Estimates from a network trained on simulations for possibly hypothetical materials:

| formula | space group | functional | remark | result |
|---|---|---|---|---|
| orthorhombic Br4Hf6O2Rb | No. 19 | ML-r²SCAN | - | shear modulus 22.9 GPa |
| Mg69Se27Ga4 glass | - | ML-r2SCAN with HSE06's shift | a learned potential made the glass; this method failed a lab check | predicted Tauc gap 2.08 eV |
| Y2O3-SiO2 glass (molar ratio 35.1:64.9) | - | ML-HSE | a learned potential made the glass | predicted gap with tail states 5.66 eV |
| monoclinic Al2S2Te | No. 9 | ML-r2SCAN, without spin-orbit coupling, over all directions | - | mean electron effective mass 0.45 m_e |
| KTa(PO4)2 | C2/m | ML-HSE | - | predicted band gap 4.94 eV |
| BiAlO3/KTa0.5Sb0.5O3 heterojunction, (001) orientation, at the in-plane lattice constant of SrTiO3 | - | an ML model of a dielectric-dependent hybrid with spin–orbit coupling | this method failed a lab check | electron barrier from the first layer into the second 1.67 eV |
| orthorhombic InNaPd (100) | No. 62 | ML-r²SCAN | - | work function 2.78 eV |
| monoclinic O10SbV3 | No. 7 | ML-r2SCAN+U | - | predicted band gap 1.90 eV |
| In0.125Ga0.875As0.6875P0.3125/Zn0.375Cd0.625S0.625Se0.375 heterojunction, (001) orientation, at the in-plane lattice constant of Si0.6875Ge0.3125 | - | ML-HSE06 with spin–orbit coupling | this method failed a lab check | electron barrier from the first layer into the second -0.45 eV |
| Ta2CAs2 | R-3m | ML-r²SCAN | - | shear modulus 28.6 GPa |
| tetragonal AgGeInTe4 | No. 82 | ML-HSE | - | electronic permittivity 9.8 |
| hexagonal BBeHf | No. 187 | ML-r²SCAN | - | plasma frequency 5.44 eV |